Estimated by a model fitted to DFT

ML-estimated r²SCAN+rVV10 gives the VB (010)/CaMg₂As₂ (0001) interface (remark: this method failed a lab check: work of separation) a work of separation of 1.75 J/m².

ML-estimated r²SCAN+rVV10 gives the AlN (101̄0)/OsP₂ (001) interface a work of separation of 2.9 J/m².

ML-estimated r²SCAN+rVV10 gives the MgAg (110)/Pd₂Si (101̄0) interface a work of separation of 2.52 J/m².

ML-estimated r²SCAN+rVV10 predicts that the Bi₂O₂Se (112)/SrMoO₄ (101) interface has a work of separation of 0.8 J/m².

ML-estimated r²SCAN+rVV10 gives the hexagonal Co (101̄1)/Nb₅Ge₃ (110) interface a work of separation of 4.2 J/m².

ML-estimated r²SCAN+rVV10 predicts that scheelite-structured PbWO₄ (001) with an Y (0001) overlayer (remark: this method failed a lab check: a work of adhesion's change between two substrates) has a work of separation of 2.09 J/m².

ML-estimated r²SCAN+rVV10 predicts that the LaZn (110)/Cu (111) interface has a work of separation of 2.56 J/m².

ML-estimated r²SCAN+rVV10 predicts that the CuAu (001)/TaSi₂ (0001) interface has a work of separation of 3.78 J/m².

ML-estimated r²SCAN+rVV10 gives the Pd₅B₂ (201)/Li₂PdO₂ (011) interface (remark: this method failed a lab check: work of separation) a work of separation of 1.29 J/m².

ML-estimated r²SCAN+rVV10 gives Cmmm Ta5B6(010) on C2/m Ta2Te3(20-1) a work of separation of 0.95 J/m².

ML-estimated r²SCAN+rVV10 predicts that the hexagonal La (0001)/Rh (100) interface has a work of separation of 4.45 J/m².

ML-estimated r²SCAN+rVV10 gives the MoC (101̄0)/AuZn (100) interface a work of separation of 2.97 J/m².

ML-estimated r²SCAN+rVV10 predicts that the TiSi₂ (001) (Fddd)/Y₅Ge₃ (101̄0) interface has a work of separation of 2.61 J/m².

ML-estimated r²SCAN+rVV10 gives P63/mmc Ti3Al(10-10) on I41/amd HfSiO4(110) (remark: this method failed a lab check: work of separation) a work of separation of 2.07 J/m².

ML-estimated r²SCAN+rVV10 predicts that Pm-3m Ni3Si(111) on Pm-3m VTc(110) has a work of separation of 5.05 J/m².

ML-estimated r²SCAN+rVV10 gives the Mo₃B₂ (100)/YSb (100) interface a work of separation of 2.76 J/m².

ML-estimated r²SCAN+rVV10 gives the Nb₅Te₄ (110)/Ta (110) interface a work of separation of 2.31 J/m².

ML-estimated r²SCAN+rVV10 gives Fm-3m Pt(111) on P63/mmc PdTe(0001) a work of separation of 2.77 J/m².

ML-estimated r²SCAN+rVV10 predicts that the HoRh (111)/Nb₃Pt (111) interface has a work of separation of 4.19 J/m².

ML-estimated r²SCAN+rVV10 predicts that the LiPb (101̄1)/NdZn (110) interface has a work of separation of 1.65 J/m².

ML-estimated r²SCAN+rVV10 predicts that the CaCl₂ (010)/Mg₂NF (001) interface has a work of separation of 0.47 J/m².

ML-estimated r²SCAN+rVV10 predicts that the KCl (100)/CuScS₂ (112̄0) interface has a work of separation of 0.58 J/m².

ML-estimated r²SCAN+rVV10 predicts that the Ba₃As₂O₈ (011̄2)/PtO₂ (010) interface has a work of separation of 1.14 J/m².

ML-estimated r²SCAN+rVV10 gives the Ni₂Si (101)/Ba₄As₂O (110) interface (remark: this method failed a lab check: work of separation) a work of separation of 1.22 J/m².